Approximate values from a learned model for materials that may not exist.

formula; space group; case; theory; remark; result
Ti6Fe5In2(213); I4/mmm; -; ML-r²SCAN; -; surface formation energy 1.9 J/m^2
ordered Sr0.5Ca0.5Tl3(110); P4/mmm; -; ML-r²SCAN; -; surface formation energy 0.5 J/m^2
BaZn3S4; I-42m; -; ML-r2SCAN+rVV10; -; E_f -1.2 eV/atom
Ba2CaO2F2; I4/mmm; -; ML-r²SCAN; -; predicted Eg 3.4 eV
CaIn2TiN4; I-42m; (102) surface; ML-r²SCAN; -; VBM depth below vacuum 4.1 eV
junction between Bi0.5Y0.5InO3 and NaSb0.25Nb0.75O3, (001) orientation, at the in-plane lattice constant of SrTiO3; -; -; an ML model of a dielectric-dependent hybrid with spin–orbit coupling; this method failed a lab check; valence band discontinuity ΔEv (positive if higher in Y0.5Bi0.5InO3) 1.2 eV
1L GaTe/Bi (01-12); -; -; ML-r2SCAN+rVV10 with HSE06 band edges; this method failed a lab check; Schottky barrier height for electrons 0.6 eV
Bi5Al2O12; C2/m; -; ML-r²SCAN; -; predicted Eg 0.0 eV
LiNiBO3; P-6; (21-31) surface, from the bulk band edges; ML-HSE; -; VBM depth below vacuum 6.7 eV
PtSi on ZnO(10-10); -; -; ML-r2SCAN with HSE06 band edges; this method failed a lab check; Schottky barrier height for electrons -0.1 eV
Pt(111) on Al-ended LiAlO2(101) (γ-LiAlO2 structure); -; -; ML-r2SCAN+rVV10; this method failed a lab check; ideal work of separation 1.5 J/m^2
amorphous Sb48In11Se41; -; -; ML-r2SCAN+rVV10; a learned potential made the glass; dens. 5.7 g cm⁻³
Sr3AlSb3; Cmce; -; ML-r2SCAN+rVV10; -; E_f -1.1 eV/atom
Cr3Fe2ReN5; Cmm2; -; ML-HSE; -; predicted Eg 0.0 eV
1L PtS2/Ag (100); -; -; ML-r2SCAN+rVV10 with HSE06 band edges; this method failed a lab check; Schottky barrier height for electrons 0.8 eV
Cd3Cu2Ag4Ge3Se3S9; P212121; (010) surface; ML-r²SCAN; -; VBM depth below vacuum 5.5 eV
TaNi2Si; C2/m; -; ML-r²SCAN; -; bulk modulus 239 GPa
amorphous AsSeS (atomic ratio As:Se:S = 48:29:23); -; -; ML-r2SCAN+rVV10; a learned potential made the glass; dens. 4.0 g cm⁻³
P6422 TaSi2(10-10) on R-3c Al2O3(01-12); -; -; ML-r2SCAN+rVV10; this method failed a lab check; ideal work of separation 1.8 J/m^2
Ca2Pt4AlSn; P-3m1; -; ML-r²SCAN; -; bulk modulus 95 GPa
amorphous Sb75Al21Ti4 oxide; -; -; ML-r²SCAN; a learned potential made the glass; form. energy -2.1 eV/atom
RuAl (110) in contact with Na2O (111); -; -; ML-r2SCAN+rVV10 with HSE06 band edges; -; Schottky barrier height for electrons 2.5 eV
P63/mmc Hf(0001) on P42/mnm TiO2(100); -; -; ML-r2SCAN+rVV10 with HSE06 band edges; this method failed a lab check; Schottky barrier height for electrons 0.4 eV
VSiAs; Pmm2; -; ML-GGA-PBEsol; -; bulk resistivity at room temperature 41 μΩ-cm